1. orthorhombic KLiO(OCu) (Cmcm): ML-r2SCAN+rVV10 net magnetization 0.000 μB per atom
2. rhombohedral La<sub>4</sub>GaSn<sub>4</sub>Sb<sub>3</sub> (R-3m): ML-r2SCAN net magnetization 0.000 μB per atom
3. orthorhombic Y<sub>2</sub>MnS<sub>4</sub> (Cmc2<sub>1</sub>): ML-HSE06 net magnetization 0.000 μB per atom
4. CdIn10GeTe12Se6 (P1): ML-r2SCAN+rVV10 net magnetization 0.000 μB per atom
5. cubic Sc<sub>23</sub>F<sub>30</sub> (Im-3): ML-r2SCAN net magnetization 0.001 μB per atom
6. KYbP2O7 (P21/c): ML-r2SCAN net magnetization 0.083 μB per atom
7. trigonal Nb<sub>3</sub>TaN<sub>4</sub> (P3m1): ML-r2SCAN net magnetization 0.000 μB per atom
8. orthorhombic Ag<sub>2</sub>HgGeS<sub>4</sub> (Pmn2<sub>1</sub>): ML-HSE06 net magnetization 0.000 μB per atom